Learned estimates of DFT results for possibly hypothetical materials (not calculations)

ML-r²SCAN gives RaTi(AsO4)2 (P-3m1) a modulus of hydrostatic compression of 63 GPa.
ML-r²SCAN predicts that Mn6AlTi (P4/mmm) has a modulus of hydrostatic compression of 84 GPa.
ML-r²SCAN predicts that Sn2ZnBi2 (P6_3/mmc) has a modulus of hydrostatic compression of 44 GPa.
ML-r²SCAN predicts that Sc3C2NbN6 (C2/m) has a modulus of hydrostatic compression of 170 GPa.
ML-r²SCAN predicts that Ge3MnRh2 (P4/mmm) has a modulus of hydrostatic compression of 138 GPa.
ML-r²SCAN gives Zr2Ti4MnRh15 (P2_12_12) a modulus of hydrostatic compression of 225 GPa.
ML-r2SCAN+U predicts that ZnMn2TeO6 (P3) has a modulus of hydrostatic compression of 131 GPa.
ML-r²SCAN predicts that Sr3P2SnGe (Imm2) has a modulus of hydrostatic compression of 44 GPa.
ML-r2SCAN+rVV10 gives Sr2Au2Si3 (C2/m) a modulus of hydrostatic compression of 67 GPa.
ML-r²SCAN gives Y4B8Ir9Pd3 (I-4) a modulus of hydrostatic compression of 220 GPa.
ML-r²SCAN gives Zr3BeIr4 (R-3) a modulus of hydrostatic compression of 208 GPa.
ML-r²SCAN gives Li2CeB12 (I4/mmm) a modulus of hydrostatic compression of 143 GPa.
ML-r²SCAN gives BaLa8Cu3Ag5 (P4/mmm) a modulus of hydrostatic compression of 42 GPa.
ML-r²SCAN predicts that Sr3Li6Pt2Rh (P2/m) has a modulus of hydrostatic compression of 35 GPa.
ML-r²SCAN gives CrGa5O8 (F-43m) a modulus of hydrostatic compression of 199 GPa.
ML-r²SCAN predicts that Ti2FeZn2 (I4_1/amd) has a modulus of hydrostatic compression of 115 GPa.
ML-r²SCAN predicts that Sc5Mn2Pd8Pt3Au2 (Pbam) has a modulus of hydrostatic compression of 157 GPa.
ML-r²SCAN predicts that Nb4WMg5 (P4/mmm) has a modulus of hydrostatic compression of 91 GPa.
ML-r²SCAN gives Nd3FeSi10Pd9Ru3 (P-3m1) a modulus of hydrostatic compression of 157 GPa.
ML-r²SCAN predicts that TaPdCu (F-43m) has a modulus of hydrostatic compression of 203 GPa.
ML-r²SCAN gives Y5ZrLa6 (Cmmm) a modulus of hydrostatic compression of 33 GPa.
ML-r²SCAN predicts that Sc6AgIn (P-6m2) has a modulus of hydrostatic compression of 66 GPa.
ML-r2SCAN+rVV10 gives Si12H26N2O10 (P-1) a modulus of hydrostatic compression of 10 GPa.
ML-r²SCAN gives Cu2PdAlSe4 (I-42m) a modulus of hydrostatic compression of 74 GPa.
ML-r²SCAN predicts that Ca20Cu3Ge9Rh6 (P4mm) has a modulus of hydrostatic compression of 48 GPa.
ML-r²SCAN predicts that Ba5N2Te2 (C2/m) has a modulus of hydrostatic compression of 31 GPa.
ML-r²SCAN gives KAl2Te6Au5 (C222) a modulus of hydrostatic compression of 24 GPa.
ML-r²SCAN gives Tm6Ni2Ge (Immm) a modulus of hydrostatic compression of 68 GPa.
ML-r²SCAN gives Sr2PdIn8 (P4/mmm) a modulus of hydrostatic compression of 47 GPa.
ML-r²SCAN gives NdEuSc2Zn4Cu2 (Pmma) a modulus of hydrostatic compression of 68 GPa.
ML-r²SCAN gives Tl2Ca3S4 (P2/c) a modulus of hydrostatic compression of 41 GPa.
ML-r2SCAN+U predicts that SrCo(SeO4)2 (R-3) has a modulus of hydrostatic compression of 56 GPa.